A fitted model's guesses for real and hypothetical materials

Q: What does ML-DFT-r2SCAN give for tetragonal Na₂Ba₉S (space group P4/mmm, tetragonal)?
A: The shear modulus is 6 GPa.

Task: estimate the ML-DFT-r2SCAN result for the Mo₂C–AlN (101̄0) interface.
Answer: interface energy 2.8 J m⁻²

Task: estimate the ML-r2SCAN+rVV10 result for 56.2Al₂O₃-25SiO₂-18.8CaO glass (mol%) (remark: a learned potential made the glass).
Answer: energy of formation -3.2 eV per atom

Q: What does ML-DFT-r2SCAN give for orthorhombic Mg₂Pd₃Ga₄ (space group Fmmm, orthorhombic)?
A: The predicted bandgap energy is 0.0 eV.

Task: estimate the ML-DFT-r2SCAN result for the (110) face of tetragonal TaO(AsO₄) (space group P4/n, tetragonal).
Answer: E_vac − E_VBM 8.9 eV

Task: estimate the ML-r2SCAN+rVV10 result for a CuAu (101)/BaF₂ (111) (fluorite type) stack (remark: this method failed a lab check).
Answer: ideal work of separation 0.5 J m⁻²

Task: estimate the ML-r2SCAN+rVV10, without spin-orbit coupling, averaged at 300 K, over all directions result for orthorhombic ordered Cd₀.₅Mg₀.₅Te (space group Pna2₁, orthorhombic).
Answer: mean hole effective mass m_h* 1.0 m_e

Task: estimate the ML-r2SCAN with HSE06 band edges result for the point defect N_O in rhombohedral Ba₁₄Ti₈Be₂Ge₇O₄₆ (space group R3̄m, rhombohedral) (remark: further charges may be stable).
Answer: ε(0/−) − E_v 1.7 eV

Task: estimate the ML model of an optimally tuned hybrid with spin-orbit coupling result for Rb4YSc3S8 (space group R-3m).
Answer: predicted bandgap energy 3.4 eV

Task: estimate the ML-DFT-r2SCAN result for tetragonal BaRaMg₆O₈ (space group P4̄m2, tetragonal).
Answer: average linear thermal expansivity at T = 300 K 10 ×10⁻⁶ K⁻¹

Q: What does ML-r2SCAN with HSE06's shift give for amorphous Y73Si27 oxynitride with 37% N (remark: a learned potential made the glass; this method failed a lab check)?
A: The predicted Tauc gap energy E_T is 3.8 eV.

Task: estimate the ML-DFT-r2SCAN result for orthorhombic CoSn₃HS₅(010) surface (space group Pna2₁, orthorhombic) (from the bulk band edges).
Answer: E_vac − E_VBM 5.1 eV

Task: estimate the ML-DFT-r2SCAN result for rhombohedral KHgF₃ (space group R3c, rhombohedral).
Answer: formation energy -2.1 eV per atom

Q: What does ML-r2SCAN with HSE06 band edges give for the point defect V_N in orthorhombic SrGeN₂ (space group Pbca, orthorhombic) (in the growth environment that most promotes this defect) (remark: further charges may be stable)?
A: The formation energy with the Fermi level at midgap is 1.4 eV.

Q: What does ML-r2SCAN+rVV10 with HSE06 band edges give for an In (101)/BaSO₄ (001) (baryte type) stack?
A: The n-type Schottky barrier is 3.7 eV.

Q: What does ML-DFT-r2SCAN give for orthorhombic SrGe₂O₅(100) surface (space group Pbam, orthorhombic)?
A: The E_vac − E_VBM is 6.5 eV.

Q: What does ML-r2SCAN+rVV10 with HSE06 band edges give for Al3Sc(111) on LiCl(110) (rock salt structure)?
A: The n-type Schottky barrier is 3.6 eV.

Q: What does ML-DFT-HSE06 give for the (011) surface of Li3SbO4 (space group P2/c) (from the bulk band edges)?
A: The E_vac − E_VBM is 7.6 eV.

Q: What does ML-DFT-r2SCAN give for amorphous Si64Y29Al7 oxynitride with 6% N (remark: a learned potential made the glass)?
A: The static dielectric constant is 8.

Q: What does ML-DFT-HSE06 give for tetragonal CrSiPO (space group P4/nmm, tetragonal)?
A: The predicted bandgap energy is 0.0 eV.

Task: estimate the ML-DFT-HSE06 result for triclinic Mg₂WSe₅(1̄11) surface (space group P1, triclinic) (from the bulk band edges).
Answer: E_vac − E_VBM 5.9 eV

Q: What does ML-DFT-r2SCAN give for monoclinic FrLiF₂ (space group C2/c, monoclinic)?
A: The hole eff. mass is 8 m_e.

Q: What does ML-DFT-r2SCAN give for the (30-1) surface of LaFe3Si2 (space group C2)?
A: The γ_surf is 1.5 J m⁻².

Task: estimate the ML-r2SCAN+rVV10 result for 22.1Ta₂O₅-36.4SiO₂-33.8ZrO₂-7.8Al₂O₃ glass (mol%) (remark: a learned potential made the glass).
Answer: energy of formation -3.2 eV per atom

Q: What does ML-r2SCAN+U give for monoclinic Li₃Cu₅O₄(100) surface (space group C2/m, monoclinic)?
A: The γ_surf is 0.5 J m⁻².

Task: estimate the ML model of the study of a defect (r2SCAN, against HSE06's band edges, with one trapped carrier's self-interaction removed) result for the point defect Fᵢ in eulytine (bismuth orthosilicate) (remark: further charges may be stable).
Answer: ΔH_f of the defect at E_F = E_VBM + E_g/2 in its most favorable growth limit 0.2 eV

Task: estimate the ML-r2SCAN with HSE06 band edges result for PdIn on diamond(110) (remark: this method failed a lab check).
Answer: n-type Schottky barrier 4.0 eV

Q: What does ML-r2SCAN with hybrid band edges give for a film of a-Zn₀.₉Hf₀.₁O₁.₁ on 4H-SiC (remark: a learned potential made the glass; this method failed a lab check)?
A: The conduction band offset (Zn₀.₉Hf₀.₁O₁.₁ relative to 4H-SiC) is -1.6 eV.

Q: What does ML-DFT-r2SCAN give for the (010) face of orthorhombic LiAlTe₂ (lithium aluminum ditelluride) (space group Pmc2₁, orthorhombic)?
A: The E_vac − E_VBM is 5.2 eV.

Task: estimate the ML-DFT-r2SCAN result for cubic Ba₄ThPu₃O₁₂ (space group Im3̄m, cubic).
Answer: formation energy -3.4 eV per atom

Q: What does ML-r2SCAN+rVV10 give for K6Al12Bi2Sb9As3 (space group C2/m) (remark: without LO-TO splitting)?
A: The top zone-centre optical mode is 385 cm-1.

Q: What does ML-r2SCAN+rVV10 give for monoclinic ZnInAlS₄ (space group P2₁/m, monoclinic)?
A: The electron band mass is 0.4 m_e.